Surrogate-model predictions for known or invented materials (not simulated directly):

ML-r2SCAN+rVV10 gives Pt(111) on KBr(001) (rock salt structure) (remark: this method failed a lab check) a work of interfacial separation per unit area of 0.56 J m-2.
ML-r2SCAN+rVV10 gives the Ni(001)–OsB2(210) interface (remark: this method failed a lab check) a work of interfacial separation per unit area of 4.08 J m-2.
ML-r2SCAN+rVV10 gives Bi(0001) on ZrO2-ended BaZrO3(001) (cubic perovskite structure) (remark: this method failed a lab check) a work of interfacial separation per unit area of 0.40 J m-2.
ML-r2SCAN+rVV10 gives Al3Sc(111) on In2O3(11−20) (corundum structure) (remark: this method failed a lab check) a work of interfacial separation per unit area of 2.30 J m-2.
ML-r2SCAN+rVV10 gives the Cu3Au(111)–ZrN(110) interface (remark: this method failed a lab check) a work of interfacial separation per unit area of 2.79 J m-2.
ML-r2SCAN+rVV10 predicts that the Pd(001)–InTaO4(−111) interface (remark: this method failed a lab check) has a work of interfacial separation per unit area of 1.30 J m-2.
ML-r2SCAN+rVV10 gives the Cu(001)–TiB(101) interface (remark: this method failed a lab check) a work of interfacial separation per unit area of 3.54 J m-2.
ML-r2SCAN+rVV10 gives the CoAl(110)–PbO(001) interface (remark: this method failed a lab check) a work of interfacial separation per unit area of 0.74 J m-2.
ML-r2SCAN+rVV10 gives the Ta(110)–N-terminated Ta2N(11−21) interface (remark: this method failed a lab check) a work of interfacial separation per unit area of 4.32 J m-2.
ML-r2SCAN+rVV10 gives Mo(110) on MoB2(10−14) (rhombohedral MoB2 structure) (remark: this method failed a lab check) a work of interfacial separation per unit area of 4.62 J m-2.
ML-r2SCAN+rVV10 predicts that Pt(111) on Y2Si2O7(111) (thortveitite structure) (remark: this method failed a lab check) has a work of interfacial separation per unit area of 0.98 J m-2.
ML-r2SCAN+rVV10 gives the Ag(001)–TiC(110) interface (remark: this method failed a lab check) a work of interfacial separation per unit area of 2.37 J m-2.
ML-r2SCAN+rVV10 gives W(110) on Mo2N(101) (anti-anatase structure) (remark: this method failed a lab check) a work of interfacial separation per unit area of 4.76 J m-2.
ML-r2SCAN+rVV10 predicts that the Sn(100)–LiF(110) interface (remark: this method failed a lab check) has a work of interfacial separation per unit area of 0.34 J m-2.
ML-r2SCAN+rVV10 gives the Mg(0001)–bixbyite-type In2O3(110) interface (remark: this method failed a lab check) a work of interfacial separation per unit area of 2.02 J m-2.
ML-r2SCAN+rVV10 gives the Cu(001)–YTaO4(010) interface (remark: this method failed a lab check) a work of interfacial separation per unit area of 0.72 J m-2.
ML-r2SCAN+rVV10 gives the Cu(111)–K-terminated KMgF3(001) interface (remark: this method failed a lab check) a work of interfacial separation per unit area of 0.30 J m-2.
ML-r2SCAN+rVV10 predicts that the RuAl(110)–corundum-type Al2O3(01−12) interface (remark: this method failed a lab check) has a work of interfacial separation per unit area of 1.48 J m-2.
ML-r2SCAN+rVV10 gives the Al(111)–MoC(10−10) interface (remark: this method failed a lab check) a work of interfacial separation per unit area of 3.57 J m-2.
ML-r2SCAN+rVV10 gives Ti(0001) on Si2N2O(010) (sinoite structure) (remark: this method failed a lab check) a work of interfacial separation per unit area of 3.64 J m-2.
ML-r2SCAN+rVV10 gives the CuZn(110)–N-terminated Ta2N(−12−11) interface (remark: this method failed a lab check) a work of interfacial separation per unit area of 2.65 J m-2.
ML-r2SCAN+rVV10 gives the Ni(111)–LiCl(110) interface (remark: this method failed a lab check) a work of interfacial separation per unit area of 0.68 J m-2.
ML-r2SCAN+rVV10 gives the Mo(110)–Ti-terminated Ti2AlC(0001) interface (remark: this method failed a lab check) a work of interfacial separation per unit area of 5.19 J m-2.
ML-r2SCAN+rVV10 predicts that K(110) on HfSiO4(101) (zircon structure) (remark: this method failed a lab check) has a work of interfacial separation per unit area of 0.88 J m-2.
ML-r2SCAN+rVV10 gives the Cu3Au(111)–Si-terminated CoSi(111) interface (remark: this method failed a lab check) a work of interfacial separation per unit area of 2.91 J m-2.
ML-r2SCAN+rVV10 predicts that the Al(111)–Ta-terminated Ta2B(001) interface (remark: this method failed a lab check) has a work of interfacial separation per unit area of 3.84 J m-2.
ML-r2SCAN+rVV10 predicts that the Fe(110)–LaScO3(001) interface (remark: this method failed a lab check) has a work of interfacial separation per unit area of 1.84 J m-2.
ML-r2SCAN+rVV10 predicts that the TiN(001)–La2SiO5(−101) interface (remark: this method failed a lab check) has a work of interfacial separation per unit area of 1.07 J m-2.
ML-r2SCAN+rVV10 gives the CuPd(110)–YTaO4(−111) interface (remark: this method failed a lab check) a work of interfacial separation per unit area of 1.02 J m-2.
ML-r2SCAN+rVV10 gives the CuPd(110)–Mo2N(001) interface (remark: this method failed a lab check) a work of interfacial separation per unit area of 3.33 J m-2.
ML-r2SCAN+rVV10 gives the Ca(111)–Zr-terminated Zr2SnC(0001) interface (remark: this method failed a lab check) a work of interfacial separation per unit area of 2.12 J m-2.
ML-r2SCAN+rVV10 gives the Ca(001)–rutile-type SiO2(110) interface (remark: this method failed a lab check) a work of interfacial separation per unit area of 1.91 J m-2.